Machine-learning estimates, not calculations

According to ML-predicted HSE06, titanium-site aluminum neighboring strontium-site lithium (Al_Ti–Li_Sr) in antiferrodistortive SrTiO3 has an E_b for neutral defects (energy released on pairing) of 0.47 eV.
At the ML-estimated HSE06 level, Mg on Ga's site next to interstitial Co in wurtzite GaN (P63mc) shows an E_b for neutral defects (energy released on pairing) of 3.84 eV.
According to ML-HSE06, hafnium-site zirconium neighboring interstitial sodium (Zr_Hf–Na_i) in monoclinic HfO2 (#14) has an E_b for Zr_Hf^0 + Na_i^-1 ⇌ (Zr_Hf–Na_i)^-1 (energy released on pairing) of 0.39 eV.
According to surrogate HSE06, As on O's site next to Zn on In's site in bixbyite In2O3 (Ia-3) has an E_b for Fermi level at the host's own trapped hole's level (energy released on pairing) of 2.32 eV.
According to surrogate HSE06, aluminum-site gallium neighboring aluminum-site niobium (Ga_Al–Nb_Al) in wurtzite AlN (#186) (remark: shallow levels aren't counted) has a charge-state transition level (+1/+2) referenced to the VBM of 3.01 eV.
At the surrogate r2SCAN level, V_Ni-mediated Ga_Ni diffusion in NiSi2 (#225) (fluorite-type) shows a migration barrier of 3.41 eV.
According to ML-predicted HSE06, a substitutional zinc impurity neighboring interstitial nitrogen (Zn_Si–N_i) in diamond cubic Si has an E_b for Fermi level at the conduction band minimum (energy released on pairing) of 0.77 eV.
According to ML-predicted HSE06, oxygen-site nitrogen neighboring yttrium-site tin (N_O–Sn_Y) in C-type Y2O3 (remark: shallow levels aren't counted) has a charge-state transition level (+4/+5) under the CBM of 5.11 eV.
According to ML-predicted r2SCAN, N_i diffusion in Y3Al5O12 (#230) (garnet, q=+1) has a migration barrier of 1.09 eV.
According to surrogate HSE06, P migration by the interstitial mechanism in ZnTe (F-43m) (zinc-blende, charge +1) has a migration barrier of 0.6 eV.
According to estimated HSE06, silicon-site calcium neighboring oxygen-site sulfur (Ca_Si–S_O) in zircon (ZrSiO4) has an E_b for Ca_Si^0 + S_O^+4 ⇌ (Ca_Si–S_O)^+4 (energy released on pairing) of 4.8 eV.
At the estimated r2SCAN level, Ru_i diffusion in CdTe (#216) (zinc-blende, q=+2) shows a migration barrier of 0.94 eV.